Formula & Space group & Functional & Vibrational free energy F$_{vib}$ at T = 200 K [meV atom⁻¹] \\
\hline
MgZnHfO4 & Imma & ML-r²SCAN & 56 \\
Ba$_3$Ca$_3$Mg$_3$Sb$_4$As$_2$ & Fmmm & ML-r2SCAN+rVV10 & -7 \\
Cd2TlSbP4 & P61 & ML-r²SCAN & 7 \\
Ca$_4$Zr$_3$TlAsO$_{13}$ & C2/c & ML-r²SCAN & 47 \\
pekovite (SrSi$_2$B$_2$O$_8$) & - & ML-r²SCAN & 100 \\
Co-Cu compound Co$_3$Cu & Pm$\bar{3}$m & ML-r²SCAN & 21 \\
La$_2$CuInSe$_5$ (lanthanum copper indium selenide) & P2$_1$2$_1$2$_1$ & ML-r²SCAN & -9 \\
NdSI & R-3m & ML-r2SCAN+rVV10 & -8 \\
chalcopyrite AlLiTe$_2$ & - & ML-r2SCAN+rVV10 & 8 \\
RbTb(SO$_4$)$_2$ & C2/c & ML-r²SCAN & 75 \\
Sr2CuWO6 & Pm & ML-r²SCAN & 44 \\
Fe2GeO4 & Cmc21 & ML-r2SCAN+U & 55 \\